Machine-learning estimates, not calculations

{"formula": "β-Ga2O3", "case": "As at a site normally held by O and the Fe_Ga substitutional defect side by side", "xc": "ML-estimated HSE06", "binding energy of the pair in charge state +1 [eV]": 0.34}
{"formula": "4H-SiC", "case": "nearest-neighbor pair of Ti in place of one Si atom and substitutional Cl on the C sublattice", "xc": "surrogate HSE06", "binding energy associated with Cl_C(0) + Ti_Si(0) → Cl_C–Ti_Si(0) [eV]": 1.44}
{"formula": "crystalline InGaZnO4, with Ga and Zn ordered in rows", "case": "nearest-neighbour configuration of Y at a site normally held by Ga and Ag at a site normally held by Zn", "xc": "ML-HSE06", "binding energy (positive if they attract) (between neutral defects) [eV]": 0.12}
{"formula": "diamond cubic Si", "sg": "Fd-3m", "case": "vanadium in an interstitial position complexed with interstitial Si", "xc": "ML-predicted hybrid DFT (HSE06)", "binding energy (positive if they attract) (Si_i(-1) + vanadium_i(0) → Si_i–vanadium_i(-1)) [eV]": 2.45}
{"formula": "zinc-blende Si0.5Ge0.5", "sg": "F-43m", "case": "defect pair of vanadium in an interstitial position and a carbon dopant on a silicon site, ordered alloy structure", "xc": "estimated HSE06", "remark": "shallow levels aren't counted", "transition level above valence band (+2/+1) [eV]": 0.24}
{"formula": "zircon-type ZrSiO4", "case": "B_Si substitution paired with a La_Zr substitution", "xc": "ML-predicted HSE06", "binding energy (positive if they attract) (B_Si(+1) + La_Zr(-1) → B_Si–La_Zr(0)) [eV]": 1.53}
{"formula": "wurtzite AlN", "case": "C occupying one N site in the first coordination shell of Fe occupying one Al site", "xc": "estimated HSE06", "reaction energy gain for C_N(-1) + Fe_Al(0) → C_N–Fe_Al(-1) [eV]": 0.36}
{"formula": "m-HfO2", "case": "nearest-neighbour configuration of the Zr_Hf substitutional defect and a single As atom replacing Hf", "xc": "ML-HSE06", "fixed-charge binding energy (q = -1) [eV]": 0.04}
{"formula": "In0.5Ga0.5As, with In and Ga in alternate (001) planes (the real alloy is mostly random)", "case": "Sr_In substitutional defect as a nearest neighbour of Cu occupying one In site", "xc": "ML-estimated HSE06", "remark": "shallow levels aren't counted", "thermodynamic charge transition level (0/-1) from the valence band [eV]": 0.05}
{"formula": "TiO2", "case": "interstitial Sb atoms in charge state +3, rutile", "xc": "estimated r2SCAN", "migration barrier [eV]": 1.5}
{"formula": "2H-WSe2", "sg": "P63/mmc", "case": "B on the W sublattice immediately neighbouring P at a site normally held by Se", "xc": "ML-HSE06", "binding energy (positive if they attract) (B_W(-1) + P_Se(-1) → B_W–P_Se(-2)) [eV]": -0.28}
{"formula": "rhombohedral LaAlO3", "case": "nearest-neighbor pair of a V_La vacancy and titanium on the aluminum site", "xc": "ML-HSE06", "remark": "shallow levels aren't counted", "transition level for 0/-1 relative to the VBM [eV]": 0.53}
{"formula": "hexagonal BN", "case": "interstitial Cu as a nearest neighbour of an interstitial N atom", "xc": "ML-HSE06", "binding energy (positive if they attract) (between neutral defects) [eV]": 4.93}
{"formula": "Hf0.5Zr0.5O2 in hafnia's polar orthorhombic form, with Hf and Zr in alternate (001) planes", "case": "In_Hf-Sc_Zr pair", "xc": "estimated HSE06", "binding energy of the complex formed via In_Hf(0) + Sc_Zr(+1) → In_Hf–Sc_Zr(+1) [eV]": 0.81}
{"formula": "θ-Al2O3", "case": "one Fe atom in place of a host Al atom as a nearest neighbour of Mg occupying one Al site", "xc": "surrogate HSE06", "remark": "shallow levels aren't counted", "position of the +2/+1 level above the VBM [eV]": 0}
{"formula": "bulk 2H-MoS2", "case": "complex of aluminum substituting for molybdenum and a tantalum atom occupying a molybdenum site", "xc": "ML-estimated HSE06", "E_B (neutral) [eV]": -0.12}